Estimated by a model fitted to DFT

4H-SiC (P63mc, #186), Bi–vacancy complex (Bi_C–V_C)
functional: estimated HSE06
binding energy Eb for Bi_C^1- + V_C^1- ⇌ (Bi_C-V_C)^2- (positive = bound): 2.81 eV

alpha-Al2O3 (R-3c, #167), F–I complex (F_O–I_O)
functional: estimated HSE06
binding energy Eb for F_O^1+ + I_O^2+ ⇌ (F_O-I_O)^3+ (positive = bound): -0.29 eV

wurtzite ZnO, Ga–Sn complex (Ga_Zn–Sn_Zn)
functional: estimated HSE06
binding energy Eb for Ga_Zn^1+ + Sn_Zn^1+ ⇌ (Ga_Zn-Sn_Zn)^2+ (positive = bound): -0.49 eV

diamond cubic Si (Fd-3m), interstitial F next to interstitial Fe
functional: ML-HSE06
binding energy Eb for F_i^1+ + Fe_i^0 ⇌ (F_i-Fe_i)^1+ (positive = bound): 0.45 eV

β-Si3N4, Na–H complex (Na_Si–H_i)
functional: estimated HSE06
binding energy Eb for Na_Si^3- + H_i^1+ ⇌ (Na_Si-H_i)^2- (positive = bound): 3.24 eV

o-HfO2 (Pca21, #29), Y–F complex (Y_Hf–F_i)
functional: ML-predicted HSE06
binding energy Eb for Y_Hf^1- + F_i^0 ⇌ (Y_Hf-F_i)^1- (positive = bound): 0.37 eV